ML-HSE06 + spin-orbit coupling gives the AlxGa1−xAs (x = 0.125)/GaP heterojunction on a (001) GaAs substrate (remark: this method failed a lab check) an electron barrier from the first layer into the second of -0.06 eV.

ML-HSE06 + spin-orbit coupling gives MgS0.8125Se0.1875/GaAs0.8125Sb0.1875 on Si(001) (remark: this method failed a lab check) an electron barrier from the first layer into the second of -0.31 eV.